Estimates from a network trained on simulations for known or invented materials:

[ML-DFT (r2SCAN)] RhCr3TiS8 (R3m), (10-14) face, from the bulk band edges: ionisation energy = 5.8 eV
[ML-DFT (r2SCAN)] CuPbP2O8 (P2_1/m), (010) face, from the bulk band edges: ionisation energy = 8.2 eV